Surrogate-model predictions

Compound  Method  Remark  Result
rhombohedral Ti₅Al₂C₃(0001) covered by orthorhombic CoB(001)  ML-estimated r2SCAN+rVV10  -  ideal work of separation (W_sep) 5.9 J/m2
orthorhombic BaCu₄S₃(010) covered by tetragonal W₅Si₃(101)  ML-estimated r2SCAN+rVV10  this method failed a lab check: work of separation  ideal work of separation (W_sep) 1.4 J/m2
cubic Pt(100) covered by tetragonal FePt(100)  ML-estimated r2SCAN+rVV10  -  ideal work of separation (W_sep) 5.2 J/m2
P-3m1 Ag2BaS2(0001) on P-3m1 Pd3P2S8(0001)  ML-estimated r2SCAN+rVV10  -  ideal work of separation (W_sep) 0.2 J/m2
cubic PbTe(100) covered by cubic TiIr₃(110)  ML-estimated r2SCAN+rVV10  this method failed a lab check: work of separation  ideal work of separation (W_sep) 2.5 J/m2
cubic AlAs(111)A covered by hexagonal BaAgSb(0001)  ML-estimated r2SCAN+rVV10  -  ideal work of separation (W_sep) 0.6 J/m2
Cmcm YSi(010) on R3c Ag3AsSe3(11-20)  ML-estimated r2SCAN+rVV10  this method failed a lab check: work of separation  ideal work of separation (W_sep) 1.9 J/m2
Pm-3m ScAl3(100) on Fm-3m PbS(100)  ML-estimated r2SCAN+rVV10  this method failed a lab check: work of separation  ideal work of separation (W_sep) 1.7 J/m2
P-3m1 Ag2F(01-11) on F-43m ErNiSb(110)  ML-estimated r2SCAN+rVV10  this method failed a lab check: work of separation  ideal work of separation (W_sep) 2.2 J/m2
cubic BaF₂(110) covered by cubic Ni₃Ge(100)  ML-estimated r2SCAN+rVV10  this method failed a lab check: work of separation  ideal work of separation (W_sep) 0.6 J/m2
rhombohedral B₆As(01-12) covered by orthorhombic Ta₃N₅(001)  ML-estimated r2SCAN+rVV10  -  ideal work of separation (W_sep) 2.1 J/m2
rhombohedral B₆P(10-11) covered by cubic TiN(100)  ML-estimated r2SCAN+rVV10  this method failed a lab check: work of separation  ideal work of separation (W_sep) 1.8 J/m2
cubic TmTl(111) covered by hexagonal Be(10-11)  ML-estimated r2SCAN+rVV10  -  ideal work of separation (W_sep) 2.2 J/m2
LaGaO₃(120) (orthorhombic perovskite structure)/K(110) interface  ML-estimated r2SCAN+rVV10  this method failed a lab check: a work of adhesion's change between two substrates  separation work 0.8 J/m2
P-3m1 SnS2(0001) on P63/m Sr3GaN3(0001)  ML-estimated r2SCAN+rVV10  -  ideal work of separation (W_sep) 0.6 J/m2
Cmcm CaTi2O4(001) on P-31m Li2ZrF6(10-10)  ML-estimated r2SCAN+rVV10  this method failed a lab check: work of separation  ideal work of separation (W_sep) 1.4 J/m2